Bi2Sr4O9 (P21/c, no. 14) | ML-r2SCAN | average electron effective mass 0.54 m_0